La2Pd3GaAs4 [P-4m2] by ML-DFT (r2SCAN) → ratio of absorption cross-section to particle volume for a small sphere suspended in water at wavelengths of 400 to 700 nm 16 μm²/μm³
RuTaB4 [P6/mmm] by ML-DFT (r2SCAN) → reflectivity at 550 nm 54 %
Cr$_{3}$FeS [P2$_{1}$/m] by ML-DFT (r2SCAN) → elastic constant C$_{66}$ 71 GPa
LaYAg$_{4}$ [Cmmm] by ML-DFT (r2SCAN) → rms band velocity at the Fermi level 5.5 ×10⁵ m/s
Cu1 O2 Rb2 Ta1 Te2 [Fdd2] by ML-r2SCAN+rVV10 → density ρ 5.2 g/cm^3
CaLaB$_{2}$As$_{2}$ [P$\bar{3}$m1] by ML-DFT (r2SCAN) → rms band velocity at the Fermi level 5.4 ×10⁵ m/s
BaMgAlGe$_{2}$ [I$\bar{4}$m2] by ML-DFT (r2SCAN) → ZPVE 29 meV/atom
Pb$_{8}$In$_{8}$O$_{19}$(110) slab [Cm], from the bulk band edges by ML-hybrid DFT (HSE06) → E$_{vac}$ − E$_{CBM}$ 3.0 eV